compound, symmetry, theory, result
Y3Ge2, R-3, ML-r2SCAN, direction-averaged coefficient of linear thermal expansion (CLTE) at 300 K 11.0 ppm/°C
Zr5Co2P5Ir3, "P3m1, No. 156", ML-r2SCAN, direction-averaged coefficient of linear thermal expansion (CLTE) at 300 K 8.0 ppm/°C
CsCo2As2, "I4/mmm, No. 139", "ML-r2SCAN, quasi-harmonic to first order", αV/3 at 300 K (r2SCAN) 16.4 ppm/°C
Sr3Ga3SbSi2O14, P321, ML-r2SCAN, direction-averaged coefficient of linear thermal expansion (CLTE) at 300 K 6.7 ppm/°C
HfMnGa5, "P4/mmm, No. 123", "ML-r2SCAN, quasi-harmonic to first order", αV/3 at 300 K (r2SCAN) 15.1 ppm/°C
Ca2AgCuO4, "Cmce, No. 64", ML-r2SCAN, direction-averaged coefficient of linear thermal expansion (CLTE) at 300 K 12.9 ppm/°C
Y3GaO6, "R-3, No. 148", ML-r2SCAN, direction-averaged coefficient of linear thermal expansion (CLTE) at 300 K 7.1 ppm/°C
Ti4MgC2Te, "R-3m, No. 166", "ML-r2SCAN, quasi-harmonic to first order", αV/3 at 300 K (r2SCAN) 9.3 ppm/°C
Ba2Ti6PoNO4, "P-6m2, No. 187", "ML-r2SCAN, quasi-harmonic to first order", αV/3 at 300 K (r2SCAN) 10.4 ppm/°C
ScAs, "Fm-3m, No. 225", ML-r2SCAN+rVV10, direction-averaged coefficient of linear thermal expansion (CLTE) at 300 K 10.1 ppm/°C
Ni2GaO4, "Fd-3m, No. 227", "ML-r2SCAN, quasi-harmonic to first order", αV/3 at 300 K (r2SCAN) 5.8 ppm/°C
SrPdIn, P-62m, ML-r2SCAN, direction-averaged coefficient of linear thermal expansion (CLTE) at 300 K 17.5 ppm/°C